Provenance: each value below was estimated by a machine-learned model emulating the named method, and none was calculated or measured. Some random noise has been added.

With ML-estimated r2SCAN, the dopant segregation energy (positive if the dopant prefers the semiconductor interior to every interface site) for Be on the Si sublattice at the junction of Pt3Si (cementite type) and SiGe(110) (remark: an idealized interface) is about -0.62 eV.
For the F interstitial placed at the ZrVSi (relaxed from COD 9008332)-on-SiGe(110) interface (remark: an idealized interface), the segregation energy expected from ML-estimated r2SCAN is -1.04 eV.
The short answer is that the ML-estimated r2SCAN impurity-modified work of separation for the interface between Ga(010) and Sr-ended cubic perovskite-type SrVO3(001) containing F at a dose of 4.1e14 cm^-2 (remark: not checked against measurements) is 0.6 J/m².
Property: segregation energy per dopant atom; system: one Fe atom in an interstitial position at the Si(110) face beneath a layer of HfGa3 (remark: an idealized interface); ML-estimated r2SCAN value: about -1.6 eV.
If ML-estimated HSE06 is used for litharge-type SnO containing Ti occupying one Sn site and a vacancy on the O sublattice as nearest neighbours, the resulting neutral binding energy (referenced to the two isolated neutral defects, positive if pairing is favoured) is about -0.4 eV.
At the ML-estimated HSE06 level, the defect-pair binding energy (all species neutral, positive for attraction) for Li on the Si sublattice paired with one Cu atom in place of a host Ge atom at nearest-neighbour distance in SiGe is about 0.9 eV.
Q: What is the ML-estimated HSE06 interstitial-to-cluster binding energy for the complex formed when a single Au interstitial joins a vacancy with three Se on neighbouring lattice sites in germanium (remark: all defects neutral)? A: about 2.5 eV.
If ML-estimated HSE06 is used for the Te monovacancy immediately neighbouring the Nb_Zn substitutional defect in ZnTe (F-43m) (remark: all defects neutral), the resulting pairwise binding energy is about 0.6 eV.
Checked the ML-estimated HSE06 total binding energy (energy released on assembling the neutral cluster from isolated neutral defects) for a monovacancy with three Zn and one In substituted in its first shell in silicon and got about 6.3 eV.
In the case of Ti on the Si sublattice and interstitial Ru side by side in SiC (P63mc), the binding energy (neutral pair relative to its separate neutral parts, positive if bound) from ML-estimated HSE06 is 0.9 eV.
Using ML-estimated r2SCAN, we find that the relaxed adhesion energy (work per area to split the interface, minimized over which surface keeps the impurity) for Co(0001) deposited over 1.0e15 C atoms per square centimetre on monoclinic tungsten trioxide-type WO3(001) (remark: not checked against measurements) is 0.14 J/m².
Q: What is the ML-estimated HSE06 total binding energy (energy released on assembling the neutral cluster from isolated neutral defects) for the vacancy-centred AlCV cluster in Ge? A: about 1.0 eV.
ML-estimated HSE06 | a single N interstitial paired with Ba substituting for Mo at nearest-neighbour distance in bulk 2H-MoS2 (remark: all defects neutral) | binding energy | 2.0 eV
ML-estimated r2SCAN+rVV10 | the W(110)/andalusite-type Al2SiO5(001) junction incorporating 0.33 ML of O (remark: this method failed a lab check: a work of adhesion's change between two substrates) | relaxed work of separation (cost per unit area of detaching the film, with the impurity on the more favourable face) | 1.8 J/m2
The ML-estimated HSE06 prediction for the neutral binding energy (referenced to the two isolated neutral defects, positive if pairing is favoured) of Co at a site normally held by Ge and the P_O substitutional defect in adjacent positions in the GeO2 (P42/mnm) lattice is about 2.34 eV.
